According to ML-r2SCAN, orthorhombic intermetallic Zr3TiCrIr5 (space group Amm2, no. 38) has a plasma frequency of 2.64 eV. At the ML-DD-r²SCANH with spin-orbit coupling level, monoclinic BaSrSi5C7 (space group P21/m, no. 11) shows a predicted band gap of 2.06 eV. According to ML-revTPSS, orthorhombic intermetallic Sr3Ag2In9 (space group Immm, no. 71) has a predicted band gap of 0.00 eV. According to ML-r2SCAN, cubic Y8Al2Ga2PtO14 (space group Fm-3m, no. 225) has a static permittivity of 18.3. According to ML-r²SCAN+rVV10, amorphous Ti69P17Na14 oxide (remark: a learned potential made the glass) has a formation energy of -3.07 eV/atom. According to ML-r2SCAN, the MoW/SiO2 interface (remark: a learned potential made the glass) has a unrelaxed work of separation of 1.85 J/m². According to ML-r2SCAN, a-Fe–In–Si (60 at.% Fe, 15 at.% In and 25 at.% Si) (remark: a learned potential made the glass) has a density of 6.96 g/cm³. At the ML-r²SCAN+rVV10 level, monoclinic yttrium magnesium phosphide (Y2Mg3P4) (space group P2/m, no. 10) shows a mean electron mass of 0.42 electron masses. At the ML-r2SCAN level, orthorhombic cobalt boride (Co3B4) (space group Immm, no. 71) shows a shear modulus of 133 GPa. At the ML-HSE06 level, rhombohedral lithium titanium oxide (Li2TiO3) (space group R-3c, no. 167) shows an electronic permittivity of 4.33. According to ML-HSE06, an O vacancy defect in monoclinic calcium magnesium tungsten oxide (Ca2MgWO6) (space group C2, no. 5) (remark: further charges may be stable) has a transition level above valence band (0/-1) of 4.44 eV. According to an ML model of the study of a defect (r²SCAN, against HSE06's band edges), interstitial Ni in Be2Si2AsP3 (space group C2) (remark: further charges may be stable) has a defect's formation energy in mid-gap, under the growth that favours it of 1.72 eV. According to ML-r²SCAN+rVV10 with HSE06 band edges, an Ag(100) contact to BeSiN2(100) (remark: this method failed a lab check) has an electron barrier of 3.92 eV. According to ML-r²SCAN with HSE06 band edges, Pd3Sn on AlGaN2(0001) (remark: this method failed a lab check) has an electron barrier of 1.90 eV. According to ML-r2SCAN, the rhombohedral ZnMnSiO4 (0001) surface (space group R-3, no. 148) has an ionization potential of 4.58 eV. At the ML-r²SCAN+rVV10 level, the (10-14) surface of rhombohedral barium calcium selenide (BaCaSe2) (space group R-3m, no. 166) (from the bulk band edges) shows an ionization potential of 4.63 eV.